sulvanite-type Cu₃TaTe₄ (110) by an ML model of the study of adsorption in HSE06+D4 (starting from r2SCAN's structures) → adsorption energy of H by HSE06+D4 0.72 eV
AlC₃N₅ in Pnma, #62 by ML-r2SCAN+rVV10 → energy of formation -0.22 eV per atom
Mg₂Zn₅Ga₃ in Ibam, #72 by ML-DFT-r2SCAN → energy of formation -0.06 eV per atom
1L SnSe₂ contacted by Sb(011̄2) by ML-r2SCAN+rVV10 → unrelaxed work of separation 0.38 J/m²
Sc₄Pt₃Au in Pm, #6 by ML-DFT-PBEsol → resistivity at 300 K 31.4 μΩ cm
La₃Ru₂B₂N₃ (110) in I4/mmm, #139 by ML-DFT-r2SCAN → work function 2.68 eV
1L arsenene contacted by Ca₂N by ML-r2SCAN+rVV10 with HSE06 band edges (remark: this method failed a lab check) → electron barrier 0.56 eV
La₄Al in C2/m, #12 by ML-DFT-r2SCAN → energy of formation -0.15 eV per atom
Ca₆NdTh₅ScIn in I4/mmm, #139 by ML-DFT-r2SCAN → bulk modulus 32.1 GPa
Ba₂Cu₅Sn₄ in C2/m, #12 by ML-DFT-r2SCAN → plasma frequency 3.46 eV
Li3Se2 in R-3 by ML-DFT-HSE06 → predicted band gap 2.26 eV
Si₀.₀₆₂₅Ge₀.₉₃₇₅/ZnSe heterostructure, coherently strained to (110)-oriented GaAs by ML-HSE06 + spin-orbit coupling (remark: this method failed a lab check) → electron barrier from the first layer into the second 0.04 eV
ErNi2Ge2 in Cm, (010) surface by ML-DFT-r2SCAN → surface energy 1.52 J/m²
LaYScAlO₆ in P4₂, #77 by ML-DFT-r2SCAN → electronic permittivity by r2SCAN 4.32
Ni₃CoTe₈ in C2/m, #12 by ML-r2SCAN+rVV10 → energy of formation -0.22 eV per atom
HgGa₂S₂ in P3̄m1, #164 by ML-DFT-HSE06 → predicted band gap 1.09 eV